Approximate values: calculated results with some random noise added.

Based on approximate r2SCAN, the minimum energy found with respect to the nearest pair for charge +1 and defect–defect distance 4.81 Å for F on O's site next to Ti on Zr's site in monoclinic ZrO2 (P21/c) is estimated at 0.2 eV.
Here the minimum energy found with respect to the nearest pair for charge -2 and defect–defect distance 5.02 Å for substitutional Li on the Zn site adjacent to substitutional N on the O site in monoclinic indium gallium zinc oxide (InGaZnO4) (#10, ordered alloy structure) is given by approximate r2SCAN as -0.4 eV.
Turning to substitutional F on the O site adjacent to a Hf monovacancy in monoclinic hafnium zirconate (HfZrO4) (#7, ordered alloy structure) (remark: F_O–v_Hf can rearrange into a lower defect), the approximate r2SCAN minimum energy found with respect to the nearest pair for charge -3 and defect–defect distance 4.81 Å amounts to about 0.74 eV.
For substitutional N on the O site adjacent to substitutional N on the O site in tetragonal zirconium(IV) silicate (ZrSiO4) (#141), the minimum energy found with respect to the nearest pair for charge -2 and defect–defect distance 4.16 Å at the approximate r2SCAN level of theory is about -0.19 eV.
Based on approximate r2SCAN, the minimum energy found with respect to the nearest pair for charge +3 and defect–defect distance 4.26 Å for substitutional Ta on the Sn site adjacent to an O monovacancy in rutile tin(IV) oxide is estimated at about -0.1 eV.
Approximate r2SCAN predicts the minimum energy found with respect to the nearest pair for charge +3 and defect–defect distance 3.79 Å for substitutional F on the O site adjacent to substitutional Si on the Zn site in wurtzite zinc monoxide (#186) to be -0.5 eV.
Our approximate r2SCAN estimate of the minimum energy found with respect to the nearest pair for charge -4 and defect–defect distance 4.56 Å for Mg on Zr's site next to Sr on Zr's site in monoclinic ZrO2 (P21/c) is about 0.18 eV.
For a system consisting of substitutional Be on the B site adjacent to substitutional S on the N site in cubic boron nitride (BN) (#216), the approximate r2SCAN minimum energy found with respect to the nearest pair for charge 0 and defect–defect distance 2.99 Å is 0.11 eV.
Evaluating the minimum energy found with respect to the nearest pair for charge +3 and defect–defect distance 4.52 Å for a substitutional Sb dopant adjacent to a substitutional Te dopant in diamond cubic elemental silicon (#227) with approximate r2SCAN gives -0.42 eV.
The approximate r2SCAN data give the minimum energy found with respect to the nearest pair for charge -1 and defect–defect distance 3.66 Å for substitutional C on the O site adjacent to substitutional F on the O site in polar orthorhombic hafnium(IV) oxide (#29) as 0.0 eV.
Turning to a substitutional C dopant adjacent to a substitutional Ga dopant in diamond cubic elemental silicon, the approximate r2SCAN minimum energy found with respect to the nearest pair for charge -1 and defect–defect distance 3.85 Å amounts to 0.54 eV.
The approximate r2SCAN minimum energy found with respect to the nearest pair for charge 0 and defect–defect distance 3.48 Å for substitutional N on the O site adjacent to substitutional Ti on the Ga site in beta-gallium sesquioxide is 0.50 eV.
Note on a substitutional Ga dopant adjacent to a substitutional Te dopant in diamond cubic elemental silicon: minimum energy found with respect to the nearest pair for charge +1 and defect–defect distance 5.45 Å with approximate r2SCAN is 0.7 eV.
For substitutional N on the O site adjacent to substitutional N on the O site in o-hafnium(IV) oxide (#29), the minimum energy found with respect to the nearest pair for charge -2 and defect–defect distance 3.8 Å expected from approximate r2SCAN is 0.08 eV.
For the minimum energy found with respect to the nearest pair for charge +3 and defect–defect distance 3.73 Å for substitutional Al on the Ga site adjacent to a N monovacancy in alpha-gallium mononitride, the approximate r2SCAN value is about -0.26 eV.
According to approximate r2SCAN, the minimum energy found with respect to the nearest pair for charge -1 and defect–defect distance 4.5 Å for substitutional B on the Ga site adjacent to substitutional Zn on the Ga site in wurtzite gallium mononitride (#186) equals -0.04 eV.
